Estimated by a model fitted to DFT

Q: What does ML-predicted HSE give for the titanium–titanium complex (Ti_Si–Ti_Si) in 4H-silicon carbide?
A: The binding energy (positive if they attract) (between neutral defects) is 0.11 eV.

Task: estimate the ML-predicted HSE result for Se on O's site next to Sn on Hf's site in monoclinic HfO2 in P21/c.
Answer: binding energy (positive if they attract) (between neutral defects) 0.61 eV